Calculated results with some random noise added

Within approximate HSE06, Mn substituting for Ga paired with an O atom occupying a N site in wurtzite GaN [P63mc] is found to have an association energy for Mn_Ga(0) + O_N(+1) → Mn_Ga–O_N(+1) of 0.63 eV. A complex of the H interstitial and Sn substituting for In at nearest-neighbour separation in bixbyite In2O3 was studied in approximate HSE06, where its binding energy of the neutral pair equals -0.32 eV. The Cl_Te-P_Te complex in zinc-blende ZnTe was studied in approximate HSE06 (remark: the host may rearrange around Cl_Te–P_Te(-2); the host may rearrange around Cl_Te(-1)), where its pair binding energy at total charge -2 equals -0.52 eV. A missing As atom beside Si at a Ga site in CuAu-I ordered InGaAs2 [P-4m2] (an ordered alloy) was studied in approximate HSE06, where its pair binding energy for a Fermi level at the valence band's top equals -0.85 eV. Within approximate HSE06, the nearest-neighbour pair of a single Ga vacancy and the S-on-O substitution in β-Ga2O3 [C2/m] (remark: S_O–v_Ga(+5) may not be converged; S_O–v_Ga can rearrange into a lower defect; S_O(+4) may not be converged; the host may rearrange around S_O(+4); v_Ga(+1) can rearrange into a lower defect; the host may rearrange around v_Ga(+1); v_Ga can rearrange into a lower defect) is found to have a reaction energy gain for S_O(+4) + v_Ga(+1) → S_O–v_Ga(+5) of 7.16 eV. Within approximate HSE06, an extra H atom between lattice sites as a nearest neighbour of a single H interstitial in sapphire (Al2O3) is found to have a binding energy in the neutral charge state of 4.26 eV. Within approximate HSE06, N on O's site next to S on O's site in monoclinic HfO2 (remark: a level of N_O–S_O may be missing) is found to have a neutral complex dissociation energy of 0.42 eV. Within approximate HSE06, C on Si's site next to interstitial N in 4H-SiC [P63mc] (remark: C_Si–N_i(-1) can rearrange into a lower defect; C_Si–N_i can rearrange into a lower defect; N_i can rearrange into a lower defect) is found to have a binding energy (positive if they attract) (Fermi level at the conduction band's bottom) of 1.72 eV. Within approximate HSE06, O substituting for N paired with interstitial H in sinoite (Si2N2O) is found to have a binding energy (positive if they attract) (O_N(+1) + H_i(-1) → O_N–H_i(0)) of 2.54 eV. Within approximate HSE06, the P_Ge-P_Ge pair in quartz-type GeO2 (remark: the host may rearrange around P_Ge–P_Ge(0); the host may rearrange around P_Ge(-1)) is found to have a binding energy (positive if they attract) (P_Ge(-1) + P_Ge(+1) → P_Ge–P_Ge(0)) of 0.95 eV. C on Ge's site next to Si on Ge's site in α-Ge was studied in approximate HSE06, where its neutral complex dissociation energy equals -0.1 eV. A H_i interstitial next to an oxygen interstitial in alpha-quartz SiO2 [P3221] was studied in approximate HSE06, where its binding energy for E_F pinned at the conduction band's bottom equals -1.14 eV. A vacant La site beside Si on the Al site in rhombohedral LaAlO3 was studied in approximate HSE06, where its complex binding energy for total charge -2 equals 0.63 eV. The first-neighbour pair formed by S occupying one C site and Mg on the C sublattice in C [Fd-3m] was studied in approximate HSE06, where its binding energy of the pair in charge state +2 equals 2.6 eV. Within approximate HSE06, Sc on the Hf sublattice and the Mg-on-Hf substitution side by side in HfZrO4 [Pc] (an ordered alloy) (remark: the host may rearrange around Mg_Hf–Sc_Hf(+1); the host may rearrange around Mg_Hf(+1); a lower state of Mg_Hf(+1) may be missing) is found to have a binding energy (attraction positive) for Mg_Hf(+1) + Sc_Hf(0) → Mg_Hf–Sc_Hf(+1) of 1.17 eV. Within approximate HSE06, Nb on W's site next to a vacancy of Se in 2H-WSe2 [P63/mmc] is found to have a binding energy (attraction positive) for Nb_W(-1) + v_Se(0) → Nb_W–v_Se(-1) of 0.11 eV. Within approximate HSE06, Si at an Al site next to Zn substituting for Al in wurtzite AlN is found to have a binding energy (positive if they attract) (Si_Al(+1) + Zn_Al(0) → Si_Al–Zn_Al(+1)) of 0.29 eV. A complex of the F_O substitutional defect and a single Mg atom replacing Ti at nearest-neighbour separation in tetragonal SrTiO3 was studied in approximate HSE06 (remark: sensitive to the host's soft mode; the perfect host can distort, which the reference lacks; the host may rearrange around F_O–Mg_Ti(+1); the host may rearrange around Mg_Ti(0)), where its energy released by the reaction F_O(+1) + Mg_Ti(0) → F_O–Mg_Ti(+1) equals -0.21 eV. Within approximate HSE06, the 1NN complex of a vacant S site with the V_S defect in zinc-blende ZnS is found to have a binding energy (positive if they attract) (between neutral defects) of 0.46 eV. A complex of Hf on the Y site and a Hf atom occupying an Y site in bixbyite Y2O3 was studied in approximate HSE06, where its energy gain upon Hf_Y(0) + Hf_Y(0) → Hf_Y–Hf_Y(0) equals -0.21 eV. Within approximate HSE06, the N-on-O substitution immediately neighbouring a single Li atom replacing Zn in crystalline InGaZnO4, with Ga and Zn ordered in rows is found to have a binding energy of the neutral pair of 0.19 eV. Within approximate HSE06, substitutional nitrogen on the oxygen sublattice next to a vacancy on the oxygen site in bixbyite Sc2O3 is found to have a binding energy with pair and constituents neutral of 2.24 eV. A nearest-neighbor pair of silicon on the hafnium site and fluorine substituting for oxygen in zircon-type HfSiO4 was studied in approximate HSE06, where its binding energy of the 0 complex equals 1.21 eV. Within approximate HSE06, the first-neighbour pair formed by the Mg-on-Cu substitution and a vacancy left by a missing Cu atom in cuprite Cu2O (remark: the host may rearrange around v_Cu(0)) is found to have a binding energy (positive if they attract) (between neutral defects) of 3.18 eV.